Estimates, from a fitted model

ML-estimated lattice thermal conductivity [W/(m K)]
Bi₂OsTe: 1.53
FeRb₂Te: 1.05
SmAlAu: 3.95
La2Ca5Ga6: 2.33
Sc₂FeTe: 5.8
MnAgTe2: 0.94
Bi₂ZnDy₄: 1.92
Ga₂Ca₅Sb₆: 1.20
VTe₃: 2.63
YbRbBr₃: 0.81
Ba6Fe3Sb14O5: 1.56
TlLi₂NdSe₃: 1.20
CdAgSb: 0.75
InP₀.₈₈Sb₀.₁₂: 21.6
EuCd₁.₈Zn₀.₂Sb₂: 1.12
SnHg₂S₄: 0.90
PdSb3: 2.33
CaSr₂Sb₂: 1.43
FeSb₂S: 3.98
BiSnTe₃: 0.58
MgTl(PdSb)2: 1.51
GaZrCu₂ (Fm-3m, cubic): 4.20
ZnSc₂S₀.₃₃Se₃.₆₇: 3.44
CoNbGe: 13.8